Calculated results with some random noise added

Q: What does approximate r2SCAN give for the +1 state of the interstitial In atom in Cu2O (Pn-3m) (cuprite)?
A: The long-range migration barrier (in all three dimensions) is 0.43 eV.

Task: estimate the approximate r2SCAN result for Zn on the Ir site paired with a Ir vacancy in fcc Ir.
Answer: hopping barrier for long-range diffusion (in all three dimensions) 2.86 eV

Q: What does approximate HSE06 give for Ru(i) with charge +2 in polar orthorhombic HfO2?
A: The rate-limiting migration barrier (along [0 0 1]) is 4.02 eV.

Task: estimate the approximate HSE06 result for diffusing Mg interstitials carrying total charge +2 in silicon.
Answer: diffusion barrier (in all three dimensions) 0.72 eV

Task: estimate the approximate HSE06 result for interstitial Ge atoms with charge +2 in SiO2 (α-quartz).
Answer: energy barrier for diffusion (excluding formation) (along [0 0 1]) 0.28 eV

Task: estimate the approximate HSE06 result for Sn on interstitial sites, q = +4 in SiC (3C).
Answer: hopping barrier for long-range diffusion (in all three dimensions) 5.47 eV

Q: What does approximate r2SCAN give for Ge in interstitial configuration [+2] in BN (F-43m) (zinc-blende)?
A: The migration barrier (in all three dimensions) is 4.51 eV.

Task: estimate the approximate HSE06 result for the interstitial Be atom carrying total charge +2 in MgO (Fm-3m) (rock-salt).
Answer: energy barrier for diffusion (excluding formation) (in all three dimensions) 2.11 eV

Q: What does approximate r2SCAN give for the +3 state of La_i in crystalline InGaZnO4, with Ga and Zn ordered in rows (remark: In r2SCAN another form that isn't compact lies up to 0.5 eV below the one that the barrier counts from)?
A: The migration barrier (along [0 1 0]) is 2.41 eV.

Task: estimate the approximate HSE06 result for the 0 state of interstitial Si in GaSb (F-43m) (zinc-blende).
Answer: energy barrier for diffusion (excluding formation) (in all three dimensions) 0.79 eV

Task: estimate the approximate r2SCAN result for the P interstitial [-1] in GeO2 (α-quartz) (remark: In r2SCAN a form with the displaced host atom further from the guest, or the host further rearranged, lies up to 0.3 eV below the lowest compact form).
Answer: hopping barrier for long-range diffusion (in all three dimensions) 2.05 eV

Task: estimate the approximate HSE06 result for Sb migration by the interstitial mechanism in ZrSiO4 (I41/amd) (zircon-type, charge +3).
Answer: hopping barrier for long-range diffusion (along [0 0 1]) 1.41 eV

Task: estimate the approximate r2SCAN result for Mg_Ti + V_Ti complex in Ti (hcp).
Answer: migration barrier (within the (0 0 1) plane) 0.77 eV

Task: estimate the approximate HSE06 result for As in interstitial configuration in the +3 charge state in GaN (wurtzite).
Answer: energy barrier for diffusion (excluding formation) (within the (0 0 1) plane) 1.75 eV

Task: estimate the approximate r²SCAN result for vanadium migration by the interstitial mechanism in Ga2O3 (C2/m) (β-phase, charge +3, unpaired electrons: 2) (remark: In r2SCAN a form with the displaced host atom further from the guest, or the host further rearranged, lies up to 0.2 eV below the lowest compact form).
Answer: E$_m$ along [0 0 1] 1.02 eV

Task: estimate the approximate r2SCAN meta-GGA result for vanadium migration by the interstitial mechanism in SnO2 (P42/mnm) (rutile, charge +3, unpaired electrons: 2).
Answer: migration barrier height along [0 0 1] 0.64 eV

Q: What does approximate HSE06 give for Mo migration by the interstitial mechanism in ZnTe (F-43m) (zinc-blende, charge 0) (remark: The search reached its limit of time before it had tried every likely hop, so a lower path is likelier than usual; At the highest saddle the closed shell isn't the lowest electronic state; If the spin changes on the way, to 4 unpaired electrons, the barrier in r2SCAN could be as low as 0.58 eV; If the spin changes on the way, to 4 unpaired electrons, the barrier in HSE06 could be as low as 0.59 eV; If the spin changes on the way, to 2 unpaired electrons, the barrier in r2SCAN in the smaller cell could be as low as 1.16 eV)?
A: The rate-limiting migration barrier (in all three dimensions) is 1.72 eV.

Q: What does approximate r2SCAN give for vacancy-mediated Ge diffusion in BAs (F-43m) (zinc-blende, on B's site, paired with a vacancy of B, charge -2)?
A: The migration barrier (in all three dimensions) is 3.83 eV.

Task: estimate the approximate r2SCAN result for diffusing Sn interstitials, q = +2 in C (diamond-cubic) (remark: r2SCAN's barrier changed by -0.55 eV from the smaller supercell to the larger, so it may not be converged in the cell's size; In r2SCAN a form with the displaced host atom further from the guest, or the host further rearranged, lies up to 0.5 eV below the lowest compact form).
Answer: hopping barrier for long-range diffusion (in all three dimensions) 4.23 eV

Task: estimate the approximate r2SCAN result for interstitial chromium diffusion in GaP (F-43m) (zinc-blende, charge +1, unpaired electrons: 5).
Answer: hopping barrier for long-range diffusion (in all three dimensions) 0.06 eV